Estimates, from a fitted model

ML-estimated linear thermal expansion coefficient [10⁻⁶/K]:
Ba<sub>1.21</sub>Ca<sub>0.79</sub>C<sub>2</sub>O<sub>6</sub> = 20.9
TiPt<sub>3</sub>O<sub>8</sub> = 4.7
FeBa<sub>2</sub>F<sub>6</sub> (Fm-3m, no. 225) = 17.7
ZrSi<sub>0.144</sub>B<sub>0.816</sub> (Fm-3m, no. 225) = 7.6
HO<sub>0.7</sub>N<sub>0.3</sub> = 34.1
Pd<sub>5</sub>IrTi<sub>3</sub> = 11.8
La0.6Dy0.4 = 8.7
F = 44.1
LiLa<sub>2</sub>C<sub>2</sub>O<sub>4</sub>F<sub>3</sub> = 16.7
AlTi<sub>2</sub>Si = 10.1
Ba<sub>0.6</sub>Sr<sub>0.4</sub>LiF<sub>2.8</sub>O<sub>0.1</sub> = 26.8
TaLaBa<sub>2</sub>O<sub>6</sub> = 7.1
Hf5GeB2 = 7.8
HgHIO<sub>4</sub> (Pbcm, no. 57) = 23.8
CuMn2AlSe4 = 6.6
TmNaGe (P-62m, no. 189) = 18.0